Estimates for ideal, clean interfaces

the BiI3(01-12)/cubic ZnS(110) interface was studied in ML-predicted r2SCAN+rVV10, where its work of separation equals 0.2 J/m².
Within ML-predicted r2SCAN+rVV10, the LiF(100)/KNdS2(10-14) interface is found to have a work of separation of 0.4 J/m².
the PtCoO2(01-12)/IrGe(001) interface was studied in ML-predicted r2SCAN+rVV10, where its work of separation equals 1.9 J/m².
the hexagonal Co(10-11)/rhombohedral Ga2O3(10-11) interface was studied in ML-predicted r2SCAN+rVV10 (remark: this method failed a lab check: work of separation), where its work of separation equals 2.2 J/m².